Crystal & Space group & Case & Method & IP [eV] \\
\hline
monoclinic Ti₃Ca₂O₈ & No. 12 & (1 0 1̄) facet, from the bulk band edges & ML-HSE06 hybrid DFT & 7.63 \\
tetragonal ThO₂ (thorium dioxide) & No. 137 & (2 0 1) facet, from the bulk band edges & ML-r2SCAN meta-GGA & 6.17 \\
cubic Cs₂TeBr₆ (cesium tellurium bromide) & No. 225 & (1 1 0) facet, from the bulk band edges & ML-HSE06 hybrid DFT & 6.77 \\
CaSnO3 & P321 & (0001) surface, from the bulk band edges & ML-r2SCAN meta-GGA & 4.71 \\
triclinic CaSb₂F₁₂ & No. 2 & (0 1 0) facet, from the bulk band edges & ML-r²SCAN+rVV10 & 10.95 \\
BaZnGe2SeO10 & P-1 & (10-1) surface, from the bulk band edges & ML-r2SCAN meta-GGA & 7.05 \\
triclinic Zn₂Si₃₃AgSn₂As₁₅ & No. 2 & (1 2̄ 1) facet, from the bulk band edges & ML-HSE06 hybrid DFT & 4.93 \\
tetragonal ScHS & No. 109 & (1 0 0) facet, from the bulk band edges & ML-HSE06 hybrid DFT & 5.70 \\
monoclinic ScCaCF & No. 12 & (0 0 1) facet, from the bulk band edges & ML-r2SCAN meta-GGA & 2.64 \\
orthorhombic ordered Sn₀.₇₅Ge₀.₂₅O₂ & No. 71 & (1 3 0) facet, from the bulk band edges & ML-HSE06 hybrid DFT & 8.96 \\
triclinic SnNa₂Cs₂O₄ & No. 2 & (1 0 1) facet, from the bulk band edges & ML-HSE06 hybrid DFT & 4.27 \\
C40H24N6O8Zn2 & P-1 & (010) surface, from the bulk band edges & ML-HSE06 hybrid DFT & 6.45 \\